Machine-learning estimates, not calculations

{"formula": "monoclinic HfO2", "case": "Mg substituting for Hf directly beside a single P atom replacing Hf", "xc": "ML-predicted HSE06", "binding energy (positive if they attract) (Mg_Hf(-2) + P_Hf(+1) → Mg_Hf–P_Hf(-1)) [eV]": 0.96}
{"formula": "bixbyite In2O3", "case": "Ga on O's site next to Hf on In's site", "xc": "ML-estimated HSE06", "charge-neutral pair binding energy [eV]": 1}
{"formula": "4H-SiC", "case": "Cl atom at an interstitial site beside substitutional Pd on the Si sublattice", "xc": "ML-predicted HSE06", "binding energy (positive if they attract) (Pd_Si(0) + Cl_i(+1) → Pd_Si–Cl_i(+1)) [eV]": 0.89}
{"formula": "β-Ga2O3", "case": "1NN complex of the Li interstitial with substitutional Lu on the Ga site", "xc": "ML-estimated HSE06", "association energy for Lu_Ga(0) + Li_i(+1) → Lu_Ga–Li_i(+1) [eV]": 0.06}
{"formula": "wurtzite ZnO", "sg": "P63mc", "case": "As_O-Na_Zn pair", "xc": "ML-predicted HSE06", "binding energy (attraction positive) for As_O(+1) + Na_Zn(-1) → As_O–Na_Zn(0) [eV]": 0.81}
{"formula": "cuprite Cu2O", "case": "P substituting for Cu paired with interstitial Ni", "xc": "ML-estimated HSE06", "binding energy (positive if they attract) (P_Cu(+1) + Ni_i(0) → P_Cu–Ni_i(+1)) [eV]": 0.6}
{"formula": "zinc-blende GaAs", "case": "Si_As substitutional defect and the Na_Ga substitutional defect side by side", "xc": "ML-predicted HSE06", "binding energy (attraction positive) for Na_Ga(-2) + Si_As(-1) → Na_Ga–Si_As(-3) [eV]": -1.07}
{"formula": "alpha-Al2O3", "sg": "R-3c", "case": "single F atom replacing O and K occupying one Al site side by side", "xc": "ML-HSE06", "neutral-state association energy [eV]": 7.92}